Estimated by a model fitted to DFT

Compound & Symmetry & Case & Method & Remark & Result \\
\hline
zinc-blende GaAs & - & interstitial N paired with the Y-on-Ga substitution at nearest-neighbour distance & ML-predicted HSE06 & shallow levels aren't counted & transition level for 0/-1 relative to the VBM 0.66 eV \\
α-quartz SiO2 & - & 1NN complex of Li at an interstitial site with one P atom in place of a host Si atom & surrogate HSE06 & shallow levels aren't counted & ε(0/-2) − E_V 7.59 eV \\
diamond (C) & - & substitutional O on the C sublattice next to interstitial N & ML-estimated HSE06 & shallow levels aren't counted & +1/0 level relative to the VBM 1.8 eV \\
SiGe, ordered as zinc blende (the real alloy is random) & - & 1NN complex of Mg substituting for Ge with the O_i defect & ML-estimated HSE06 & shallow levels aren't counted & transition level above valence band (0/-2) 0.72 eV \\
B4 ZnO & - & complex of S in place of one O atom and a Mn interstitial & surrogate HSE06 & shallow levels aren't counted & +4/+3 level relative to the VBM 0.09 eV \\
4H-SiC & - & Cd on C's site next to P on Si's site & ML-HSE06 & shallow levels aren't counted & 0/-1 level relative to the VBM 1.52 eV \\
wurtzite GaN & P63mc & Cl on the N sublattice immediately neighbouring C at a site normally held by Ga & estimated HSE06 & shallow levels aren't counted & thermodynamic charge transition level (+1/0) from the valence band 3.06 eV \\
InGaZnO4 & P2/m & Sr_In-Zn_O complex, an ordered alloy & ML-predicted HSE06 & shallow levels aren't counted & E(0/-1) − E_VBM 2.63 eV \\